Surrogate-model predictions

When the Ca(111)–rock salt-structured ZrN(001) interface is calculated with estimated r2SCAN+rVV10 (remark: this method has passed no lab check, and failed one on pairs that react), the work of separation is 1.37 J/m². When the TiN(001)–M′-fergusonite-structured YTaO4(−111) interface is calculated with estimated r2SCAN+rVV10 (remark: this method failed a lab check: a work of adhesion's change between two substrates), the work of separation is 1.14 J/m². We ran estimated r2SCAN+rVV10 on P4/mbm Ta3B2(100) on P63/mmc Ti2InN(0001) and found that its work of separation is 4.77 J/m². We ran estimated r2SCAN+rVV10 on PdCu3(100) (Pm-3m) deposited on Mo2B(001) (I4/mcm) and found that its work of separation is 4.47 J/m². When Cmcm ZrSi(010) on P21/m HfSe3(101) is calculated with estimated r2SCAN+rVV10 (remark: this method failed a lab check: work of separation), the work of separation is 1.21 J/m². When CaCN2(01-12) (R-3m) deposited on Sr2B2O5(101) (P2_1/c) is calculated with estimated r2SCAN+rVV10, the work of separation is 0.74 J/m². When CuI(11-20) (P6_3mc) deposited on HfO2(001) (P4_2/nmc) is calculated with estimated r2SCAN+rVV10, the work of separation is 0.26 J/m². When Ir2Si(001) (Pnma) deposited on Bi2TeO5(100) (Aem2) is calculated with estimated r2SCAN+rVV10 (remark: this method failed a lab check: work of separation), the work of separation is 1.07 J/m². We ran estimated r2SCAN+rVV10 on WC(10-10) (P-6m2) deposited on Nb3Al2C(100) (P4_132) and found that its work of separation is 3.98 J/m². When Zr2InN(0001) (P6_3/mmc) deposited on PdF4(110) (Fdd2) is calculated with estimated r2SCAN+rVV10 (remark: this method failed a lab check: work of separation), the work of separation is 8.78 J/m². When P63/mmc Ti3SiC2(0001) on Fm-3m SnTe(100) is calculated with estimated r2SCAN+rVV10 (remark: this method failed a lab check: work of separation), the work of separation is 3 J/m². When the La(111)–Sc-terminated aluminium diboride-structured ScB2(0001) interface is calculated with estimated r2SCAN+rVV10 (remark: this method has passed no lab check, and failed one on pairs that react), the work of separation is 2.07 J/m². When P63/mmc Ti2GaC(0001) on P63mc BeO(0001)B is calculated with estimated r2SCAN+rVV10 (remark: this method failed a lab check: work of separation), the work of separation is 2.96 J/m². When Li(110) (Im-3m) deposited on Mg3P2(110) (Ia-3) is calculated with estimated r2SCAN+rVV10 (remark: this method failed a lab check: work of separation), the work of separation is 1.23 J/m². When P4/mbm V3B2(201) on Fm-3m Ba2MgWO6(110) is calculated with estimated r2SCAN+rVV10 (remark: this method failed a lab check: work of separation), the work of separation is 1.9 J/m². When CaMg2Sb2(0001) (P-3m1) deposited on KLaTe2(0001) (R-3m) is calculated with estimated r2SCAN+rVV10, the work of separation is 0.48 J/m².